## Fm-3m BaS(100) on Fm-3m NaBr(100), fit 2
ML-r²SCAN+rVV10 with HSE06 band edges results
valence-band edge of the film above that of the substrate: 1.46 eV

## rock-salt potassium hydride (100) grown on paraelectric barium aluminate (0001)
ML-r²SCAN+rVV10 with HSE06 band edges results
valence-band edge of the film above that of the substrate: 1.46 eV

## trigonal praseodymium oxyselenide (01-11) grown on PbFCl-type NdSF(001)
ML-r²SCAN+rVV10 with HSE06 band edges results
remark: 4f levels left out
valence-band edge of the film above that of the substrate: 0.52 eV

## tetragonal NiSi₃P₄(102) grown on tetragonal strontium molybdate (001), fit 2
ML-r²SCAN+rVV10 with HSE06 band edges results
valence-band edge of the film above that of the substrate: 4.07 eV